Formula, Space group, Case, Theory, Ionization energy [eV]
Ca1 Co1 F12 Fe3 Zn1, P1, (121)-oriented surface, ML-r²SCAN+U, 5.16
BaTeSe, Cc, (31-1) surface, ML-r²SCAN, 4.53
Mg2 S3 Sr1, Immm, (103)-oriented surface, ML-r²SCAN, 5.06
Cu1 Mg1 O2, Pca21, (110)-oriented surface, ML-r²SCAN+rVV10, 4.70
S6 Sb3 Sc1, Cmc21, (101)-oriented surface, ML-r²SCAN+rVV10, 5.69
Ag1 K2 S4 V1, Fddd, (001)-oriented surface, ML-r²SCAN, 4.78
Br1 Mg4 P1 S2, Pc, (100)-oriented surface, ML-r²SCAN, 5.53
Ag2 Cd1 Se4 Si1, Pc, (010)-oriented surface, ML-r²SCAN+rVV10, 5.82